CrInMnSe₃ (Cmcm), (010) surface plane / ML-rev-vdW-DF2 / E_vac − EF: 4.4 eV
Os₃RuZr₃ (R3̄), (101̄1) surface plane / ML-DFT (r2SCAN) / E_vac − EF: 3.7 eV